Machine-learning estimates, not calculations

Q: What does estimated HSE06 give for As on Hf's site next to W on Hf's site in monoclinic HfO2?
A: The binding energy (positive if they attract) (Fermi level at mid-gap) is 0.12 eV.